Task: estimate the ML-r2SCAN+U result for MnInF5 (space group C2/c).
Answer: maximum phonon frequency 626 cm^-1

Q: What does ML-r2SCAN give for SrBa5 (space group P6/mmm)?
A: The maximum phonon frequency is 129 cm^-1.

Q: What does ML-r2SCAN give for Mn2O8Ra (space group Pm, No. 6)?
A: The maximum phonon frequency is 1088 cm^-1.

Task: estimate the ML-r2SCAN+U result for F6Ga2Mn (space group C2/m, No. 12).
Answer: maximum phonon frequency 599 cm^-1